Estimated by a model fitted to DFT

Crystal & Theory & Remark & Work of separation [J m⁻²] \\
\hline
P42/mnm MoO2(100) on I4/mcm Mo5Si3(101) & ML-estimated r2SCAN+rVV10 & - & 2.99 \\
cubic CdF2(111)/cubic CsH(100) & ML-estimated r2SCAN+rVV10 & - & 0.46 \\
tetragonal TiGa3(101)/orthorhombic V6Si5(010) & ML-estimated r2SCAN+rVV10 & - & 3.34 \\
orthorhombic FeAs2(010)/orthorhombic P(010) & ML-estimated r2SCAN+rVV10 & - & 0.33 \\
I4/mmm Pt2Si(100) on I41/amd BaCu2O2(100) & ML-estimated r2SCAN+rVV10 & this method failed a lab check: work of separation & 1.49 \\
orthorhombic ZrSi2(001)/cubic MgPd(110) & ML-estimated r2SCAN+rVV10 & - & 2.45 \\
rhombohedral NaBiO3(0001)/tetragonal ZnF2(101) & ML-estimated r2SCAN+rVV10 & - & 0.42 \\
Pnma Ru2Si(001) on R-3m CsICl2(01-12) & ML-estimated r2SCAN+rVV10 & this method failed a lab check: work of separation & 1.5 \\
Pm-3m TiRu(100) on Pbcn FeAl3Si2(100) & ML-estimated r2SCAN+rVV10 & - & 4.89 \\
Pm-3m RuAl(100) on R-3m PdCoO2(01-12) & ML-estimated r2SCAN+rVV10 & - & 3.13 \\
tetragonal Nb3B2(110)/orthorhombic NbB(001) & ML-estimated r2SCAN+rVV10 & - & 5.69 \\
TiAl(101) on Li2O(110) (antifluorite structure) & ML-estimated r2SCAN+rVV10 & this method failed a lab check: a work of adhesion's change between two substrates & 1.39 \\
Pm-3m TmMg(110) on Pm-3n Nb3Ge(100) & ML-estimated r2SCAN+rVV10 & - & 2.98 \\
cubic K(110)/monoclinic NbSb2(20-1) & ML-estimated r2SCAN+rVV10 & - & 1.07 \\
triclinic Mg2V2O7(001)/monoclinic BaO2H2(001) & ML-estimated r2SCAN+rVV10 & - & 1.22 \\
CuPd(110) deposited on scheelite-type PbWO4(001) & ML-estimated r2SCAN+rVV10 & this method failed a lab check: a work of adhesion's change between two substrates & 0.9 \\
Fm-3m Pd(111) on C2/m BiSe2(100) & ML-estimated r2SCAN+rVV10 & this method failed a lab check: work of separation & 2.43 \\
orthorhombic Cu3Ge(100)/rhombohedral SrCN2(11-20) & ML-estimated r2SCAN+rVV10 & this method failed a lab check: work of separation & 0.77 \\
rhombohedral B6O(10-11)/hexagonal SrAgP(10-10) & ML-estimated r2SCAN+rVV10 & - & 1.07 \\
hexagonal VB2(10-11)/cubic Rh(110) & ML-estimated r2SCAN+rVV10 & - & 4.44 \\
cubic Cu(111)/hexagonal Na3Sb(10-10) & ML-estimated r2SCAN+rVV10 & this method failed a lab check: work of separation & 0.97 \\
cubic ThN(110)/orthorhombic Al4CO4(110) & ML-estimated r2SCAN+rVV10 & this method failed a lab check: work of separation & 1.45 \\
hexagonal Os(0001)/tetragonal Ca4As2O(101) & ML-estimated r2SCAN+rVV10 & this method failed a lab check: work of separation & 1.83 \\
tetragonal SrCu2O2(100)/hexagonal AlN(11-20) & ML-estimated r2SCAN+rVV10 & - & 2.61 \\
tetragonal AgAlTe2(110)/cubic C(111) & ML-estimated r2SCAN+rVV10 & - & 2.08 \\
I41/a CaMoO4(001) on Pnma NaMgF3(010) & ML-estimated r2SCAN+rVV10 & - & 1.26 \\
cubic HfIr3(111)/cubic Al(100) & ML-estimated r2SCAN+rVV10 & - & 4.65 \\
rhombohedral Bi2Te2Se(0001)/rhombohedral SnSb2Te4(0001) & ML-estimated r2SCAN+rVV10 & - & 0.3 \\
cubic PrCd(110)/tetragonal CoSn2(100) & ML-estimated r2SCAN+rVV10 & - & 1.87 \\
tetragonal Gd2BiO2(101)/cubic Ir2P(111) & ML-estimated r2SCAN+rVV10 & - & 2.03 \\
hexagonal Hf5Si3(0001)/cubic C(111) & ML-estimated r2SCAN+rVV10 & this method failed a lab check: work of separation & 4.8 \\
cubic V3Sn(100)/tetragonal ZnP2(001) & ML-estimated r2SCAN+rVV10 & this method failed a lab check: work of separation & 2.64 \\